Machine-learning estimates for real and hypothetical materials (not calculations):

Crystal  Symmetry  Functional  Result
BaUO2(PO4)F  P21/c  ML-r2SCAN  DFT+SOC formation energy -3.27 eV atom⁻¹
Ba2LaAlS5  Cmc21  ML-r2SCAN+rVV10 and r2SCAN  maximum squared thickness-shear coupling factor 1.2 %